ML-r2SCAN+rVV10 with HSE06 band edges predicts that a film of Os(0001) on HfSiO<sub>4</sub>(101) has an electron Schottky barrier of 3.99 eV.

ML-r2SCAN+rVV10 with HSE06 band edges predicts that Pd(111) on BaSO4(100) (baryte structure) has an electron Schottky barrier of 3.97 eV.

ML-r2SCAN+rVV10 with HSE06 band edges gives Au(111) on BaWO4(101) (scheelite structure) an electron Schottky barrier of 3.88 eV.

ML-r2SCAN+rVV10 with HSE06 band edges gives a film of RuAl(110) on Bi<sub>2</sub>O<sub>3</sub>(−101) an electron Schottky barrier of 1.41 eV.

ML-r2SCAN+rVV10 with HSE06 band edges gives a film of W(110) on WO<sub>3</sub>(−101) an electron Schottky barrier of -0.09 eV.

ML-r2SCAN+rVV10 with HSE06 band edges gives a film of Ta(110) on BeAl<sub>2</sub>O<sub>4</sub>(100) an electron Schottky barrier of 4.34 eV.

ML-r2SCAN+rVV10 with HSE06 band edges gives a film of La(001) on Y<sub>2</sub>O<sub>3</sub>(110) an electron Schottky barrier of 1.10 eV.

ML-r2SCAN+rVV10 with HSE06 band edges gives a film of Pt(001) on Mg<sub>2</sub>SiO<sub>4</sub>(100) an electron Schottky barrier of 4.13 eV.